Surrogate-model predictions

Crystal & Symmetry & System & Functional & Remark & Result \\
\hline
indium monophosphide & - & Cl atom occupying a P lattice site complexed with an Y atom occupying an In lattice site & ML-predicted hybrid DFT (HSE06) & - & binding energy (positive if they attract) (Cl_P(+1) + Y_In(0) → Cl_P–Y_In(+1)) 0.28 eV \\
monoclinic ordered Hf0.5Zr0.5O2 & No. 7 & F atom occupying an O lattice site complexed with an In atom occupying a Zr lattice site, alloy with ordered site occupancy & ML-estimated hybrid DFT (HSE06) & shallow levels aren't counted & transition level above valence band (+1/0) 0.46 eV \\
aluminium arsenide & - & migration of the Ga interstitial, charge state +1 & estimated DFT (r2SCAN) & - & migration barrier 1.23 eV \\
quartz (silicon(IV) oxide) & No. 154 & N atom occupying an O lattice site complexed with C at an interstitial site & estimated hybrid DFT (HSE06) & - & binding energy (positive if they attract) (N_O(0) + C_i(+2) → N_O–C_i(+2)) 2.68 eV \\
wurtzite GaN & P63mc & Li on Ga's site next to interstitial K & surrogate hybrid DFT (HSE06) & - & binding energy (positive if they attract) (Fermi level at mid-gap) 1.71 eV \\
gallium monoarsenide & - & Ag atom occupying a Ga lattice site complexed with a Si atom occupying a Ga lattice site & estimated hybrid DFT (HSE06) & - & binding energy (positive if they attract) (Ag_Ga(-2) + Si_Ga(+1) → Ag_Ga–Si_Ga(-1)) 0.63 eV \\
rutile germanium(IV) oxide & - & Sb atom occupying a Ge lattice site complexed with Cl at an interstitial site & ML-hybrid DFT (HSE06) & shallow levels aren't counted & transition level above valence band (+2/0) 2.54 eV \\
baddeleyite-type hafnium(IV) oxide & - & Al atom occupying a Hf lattice site complexed with a P atom occupying an O lattice site & ML-estimated hybrid DFT (HSE06) & shallow levels aren't counted & transition level above valence band (+6/+4) 1.21 eV \\